Surrogate-model predictions

According to estimated HSE06, N on O's site next to Sc on Hf's site in monoclinic HfO2 [P21/c] has a binding energy of the pair in charge state +5 of 1.49 eV.
At the surrogate HSE06 level, Ge in place of one Si atom paired with interstitial Li in α-quartz SiO2 shows a binding energy (positive if they attract) (Ge_Si(0) + Li_i(-1) → Ge_Si–Li_i(-1)) of 2.65 eV.
According to ML-estimated HSE06, an extra Ni atom between lattice sites directly beside the Ge_Ga substitutional defect in beta-Ga2O3 [C2/m] has a binding energy evaluated at the host's own trapped hole's level of -0.87 eV.
At the estimated HSE level, a vacancy of Si next to interstitial vanadium (V, which isn't a vacancy) in diamond cubic Si [Fd-3m] shows a pair binding energy (positive = bound) for neutral defects of 3.05 eV.
According to ML-estimated HSE06, Ga on Sn's site next to interstitial Fe in rutile SnO2 has a charge-neutral pair binding energy of 2.92 eV.
At the ML-predicted HSE06 level, substitutional N on the S site paired with the P_W substitutional defect at nearest-neighbour distance in 2H-WS2 [P63/mmc] shows a binding energy for N_S(-1) + P_W(-1) → N_S–P_W(-2) of -0.58 eV.
At the estimated HSE06 level, I on C's site next to In on C's site in 4H-SiC shows a binding energy (positive if they attract) (I_C(+2) + In_C(-1) → I_C–In_C(+1)) of 1.02 eV.
At the ML-HSE06 level, a complex of a C atom occupying an Al site and a Cu_i interstitial in alpha-Al2O3 [R-3c] shows a binding energy (positive if they attract) (C_Al(+1) + Cu_i(+2) → C_Al–Cu_i(+3)) of 0.57 eV.